compound & method & remark & conduction band discontinuity ΔE$_c$ (positive if higher in AlSb) [eV] \\
\hline
In$_x$Ga$_{1-x}$Sb (x = 0.75)/AlSb, (001) orientation, at the in-plane lattice constant of InAs & ML-HSE06 + SOC & this method failed a lab check & 0.59 \\